ML-r2SCAN+D3 predicts that a-Ge₃₀Sb₁₁Si₁₇Se₁₈Te₂₄ (remark: a learned potential made the glass) has a formation energy per atom (ΔE$_{f}$) of 0.01 eV/atom. ML-r2SCAN gives amorphous Sb64Al32Y4 oxide (remark: a learned potential made the glass) a formation energy per atom (ΔE$_{f}$) of -2.23 eV/atom. ML-r2SCAN gives amorphous Sb53Sr47 oxynitride with 8% N (remark: a learned potential made the glass) a formation energy per atom (ΔE$_{f}$) of -2.23 eV/atom. ML-r2SCAN+D3 predicts that melt-quenched amorphous Sb$_{0.48}$Se$_{0.44}$Si$_{0.08}$ (remark: a learned potential made the glass) has a formation energy per atom (ΔE$_{f}$) of -0.13 eV/atom. ML-r2SCAN predicts that melt-quenched amorphous Si$_{0.45}$Y$_{0.41}$Ti$_{0.14}$O$_{1.79}$ (remark: a learned potential made the glass) has a formation energy per atom (ΔE$_{f}$) of -3.32 eV/atom. ML-r2SCAN gives amorphous Si42Al29Y22Ti7 oxynitride with 25% N (remark: a learned potential made the glass) a formation energy per atom (ΔE$_{f}$) of -2.69 eV/atom. ML-r2SCAN+D3 gives melt-quenched amorphous S$_{0.39}$As$_{0.33}$Te$_{0.24}$Sb$_{0.04}$ (remark: a learned potential made the glass) a formation energy per atom (ΔE$_{f}$) of 0.00 eV/atom. ML-r2SCAN predicts that melt-quenched amorphous silicon yttrium oxynitride (Si$_{0.83}$Y$_{0.17}$O$_{1.187}$N$_{0.485}$) (remark: a learned potential made the glass) has a formation energy per atom (ΔE$_{f}$) of -2.43 eV/atom. ML-r2SCAN predicts that amorphous Si74Al26 oxynitride with 16% N (remark: a learned potential made the glass) has a formation energy per atom (ΔE$_{f}$) of -2.59 eV/atom. ML-r2SCAN+D3 gives melt-quenched amorphous Se$_{0.87}$S$_{0.13}$ (remark: a learned potential made the glass) a formation energy per atom (ΔE$_{f}$) of 0.08 eV/atom. ML-r2SCAN predicts that amorphous Si61Y29Ti10 oxide (remark: a learned potential made the glass) has a formation energy per atom (ΔE$_{f}$) of -3.19 eV/atom. ML-r2SCAN gives melt-quenched amorphous silicon lanthanum oxynitride (Si$_{0.81}$La$_{0.19}$O$_{1.339}$N$_{0.378}$) (remark: a learned potential made the glass) a formation energy per atom (ΔE$_{f}$) of -2.60 eV/atom.